Estimated by a model fitted to DFT

Nb6C5(110) on an Ir4Si5(100) substrate was studied in ML-r2SCAN+rVV10, where its work of separation equals 3.21 J/m².

YB4(001) on a K2PtCl6(100) substrate was studied in ML-r2SCAN+rVV10 (remark: this method failed a lab check: work of separation), where its work of separation equals 1.26 J/m².

Within ML-r2SCAN+rVV10, WB(001) on a RuAs2(101) substrate (remark: this method failed a lab check: work of separation) is found to have a work of separation of 2.97 J/m².

Within ML-r2SCAN+rVV10, TiGa3(001) on a ZrSi2(010) substrate is found to have a work of separation of 4.26 J/m².

Within ML-r2SCAN+rVV10, TbAs(100) on a BiSe2(100) substrate (remark: this method failed a lab check: work of separation) is found to have a work of separation of 0.91 J/m².

Within ML-r2SCAN+rVV10, Sb(0001) deposited on YVO4(100) (zircon structure) (remark: this method failed a lab check: a work of adhesion's change between two substrates) is found to have a work of separation of 0.36 J/m².

Within ML-r2SCAN+rVV10, MnPt(110) on a Pt(111) substrate is found to have a work of separation of 4.29 J/m².

Within ML-r2SCAN+rVV10, Pnma Ru2Si(001) on Fdd2 Au2O3(010) (remark: this method failed a lab check: work of separation) is found to have a work of separation of 3.65 J/m².